ML-r2SCAN+rVV10 predicts that Pb3O4(100) grown on RbCl(110) (remark: this method failed a lab check) has an interface separation energy of 0.37 J/m2. ML-r2SCAN+rVV10 predicts that Cs3In2I9 (P6_3/mmc) (remark: without LO-TO splitting) has a maximum zone-center phonon frequency (no LO-TO splitting) of 174 cm^-1. ML-r2SCAN+rVV10 predicts that the 1L antimonene/Pd(110) interface has an unrelaxed interfacial cleavage energy of 3.13 J/m2. ML-r2SCAN with hybrid band edges gives GaN with an a-Zr0.6Ge0.4O2 overlayer (remark: a learned potential made the glass; this method failed a lab check) a conduction band offset (Zr0.6Ge0.4O2 relative to GaN) of 1.58 eV. ML-HSE06+D3 predicts that DyAsPd (Pnma) has a formation energy from the elements of -1.34 eV per atom. ML-r2SCAN+U gives the (111) Cs3Co(NO2)6 surface (Fm-3) (from the bulk band edges) an ionisation energy of 5.56 eV. ML-r2SCAN with HSE06 band edges predicts that a Sn substitutional on Bi (SnBi) in Bi2Si2O7 (C2/m) (remark: further charges may be stable) has a (0/+1) charge transition level above the VBM of 1.82 eV. ML-r2SCAN+rVV10 gives CuMnAs(100) grown on Si(100) (remark: this method failed a lab check) an interface separation energy of 2.26 J/m2. ML-r2SCAN+rVV10 predicts that P4/nmm BiOCl(001) on R-3c Ga2O3(10-11) (remark: this method failed a lab check) has an interface separation energy of 0.38 J/m2. ML-r²SCAN predicts that the (10-11) Sr5In5N surface (P-6m2) has a specific surface energy of 0.64 J/m2. ML-HSE06 + SOC predicts that the ZnTe/InSb interface, strained to In0.5625Al0.4375Sb (001) (remark: this method failed a lab check) has a valence band discontinuity ΔEv (positive if higher in ZnTe) of -0.63 eV. an ML model of the study of adsorption in HSE06+D4 (starting from r2SCAN's structures) gives the (01-18) surface of Ca3TiN4 (R-3m) an E_ads(O) from HSE06+D4 of -0.15 eV.